Machine-learning estimates, not calculations

Im-3 IrP3(110) on Fm-3m NaCl(110) / ML-r2SCAN+rVV10 / W_sep: 0.85 J/m^2
cubic YAg (110) on monoclinic CoGe (001) / ML-r2SCAN+rVV10 / W_sep: 3.25 J/m^2
Fm-3m TbTe(100) on Pm-3m RuAl(110) / ML-r2SCAN+rVV10 / W_sep: 2.12 J/m^2
hexagonal TaS2 (0001) on cubic ScRh3 (111) / ML-r2SCAN+rVV10 / W_sep: 2.61 J/m^2
O-ended PdCoO2 (0001) with a Cr (110) overlayer / ML-r2SCAN+rVV10 (remark: this method has passed no lab check, and failed one on pairs that react) / W_sep: 4.75 J/m^2
C2/m Zn2V2O7(021) on Fd-3m La2Hf2O7(110) / ML-r2SCAN+rVV10 / W_sep: 0.5 J/m^2
cubic ScRh3 (100) on cubic Cs (110) / ML-r2SCAN+rVV10 / W_sep: 1.25 J/m^2
P-6m2 GaSe(0001) on Pnnm Bi2O2S(011) / ML-r2SCAN+rVV10 / W_sep: 0.29 J/m^2
orthorhombic PdGe (101) on orthorhombic BaH2 (011) / ML-r2SCAN+rVV10 (remark: this method failed a lab check: work of separation) / W_sep: 1.32 J/m^2
tetragonal Zr9S2 (001) on cubic NdSb (100) / ML-r2SCAN+rVV10 / W_sep: 1.97 J/m^2
tetragonal MoSi2 (001) on tetragonal RuO2 (110) / ML-r2SCAN+rVV10 / W_sep: 3.59 J/m^2
brookite-type TiO2 (001) with a CoAl (110) overlayer / ML-r2SCAN+rVV10 (remark: this method failed a lab check: a work of adhesion's change between two substrates) / W_sep: 1.48 J/m^2
cubic DyH2 (110) on hexagonal Hf (10-11) / ML-r2SCAN+rVV10 / W_sep: 2.1 J/m^2
hexagonal Hf5Ge3 (10-10) on tetragonal ZnSnP2 (110) / ML-r2SCAN+rVV10 (remark: this method failed a lab check: work of separation) / W_sep: 2.77 J/m^2
tetragonal Mo2N (001) on tetragonal RuIn3 (001) / ML-r2SCAN+rVV10 (remark: this method failed a lab check: work of separation) / W_sep: 2.21 J/m^2
ZrSi (210) with a Rh (111) overlayer / ML-r2SCAN+rVV10 (remark: this method has passed no lab check, and failed one on pairs that react) / W_sep: 4.38 J/m^2
tetragonal Mo5Si3 (100) on hexagonal LaZn5 (11-21) / ML-r2SCAN+rVV10 / W_sep: 3.54 J/m^2
cubic Co2FeAl (100) on hexagonal WC (10-10) / ML-r2SCAN+rVV10 / W_sep: 5.87 J/m^2
B-ended ReB2 (0001) with a La (111) overlayer / ML-r2SCAN+rVV10 (remark: this method has passed no lab check, and failed one on pairs that react) / W_sep: 3.51 J/m^2
cubic YMg (111) on rhombohedral PtCoO2 (01-12) / ML-r2SCAN+rVV10 / W_sep: 3.16 J/m^2
orthorhombic NbB (010) on orthorhombic YCuS2 (100) / ML-r2SCAN+rVV10 (remark: this method failed a lab check: work of separation) / W_sep: 1.72 J/m^2
Pm-3m CoGa(110) on I-4 ZnIn2Se4(100) / ML-r2SCAN+rVV10 (remark: this method failed a lab check: work of separation) / W_sep: 0.79 J/m^2
cubic Co2MnSn (111) on SiC (110) [F-43m] / ML-r2SCAN+rVV10 (remark: this method failed a lab check: work of separation) / W_sep: 3.79 J/m^2
Pm-3n Mo3Si(100) on C2/c Cu6Sn5(001) / ML-r2SCAN+rVV10 / W_sep: 3.19 J/m^2
P4/mbm YB4(001) on I4/mmm WSi2(001) / ML-r2SCAN+rVV10 / W_sep: 3.27 J/m^2
SiC (110) [F-43m] on orthorhombic RuAs2 (010) / ML-r2SCAN+rVV10 / W_sep: 2.46 J/m^2
cubic NbN (100) on cubic TbTe (100) / ML-r2SCAN+rVV10 / W_sep: 1.19 J/m^2
Pm-3m LaSn3(110) on Pm-3m FeCo(110) / ML-r2SCAN+rVV10 / W_sep: 2.65 J/m^2
Fd-3m YNi2(110) on C2/m TaTe2(20-1) / ML-r2SCAN+rVV10 / W_sep: 1.87 J/m^2
orthorhombic Cr3C (001) on orthorhombic Na2PtO2 (011) / ML-r2SCAN+rVV10 (remark: this method failed a lab check: work of separation) / W_sep: 1.85 J/m^2
cubic BaTe (100) on HfO2 (001) [Pbca] / ML-r2SCAN+rVV10 / W_sep: 0.78 J/m^2
cubic K2Te (111) on hexagonal WSe2 (0001) / ML-r2SCAN+rVV10 / W_sep: 0.26 J/m^2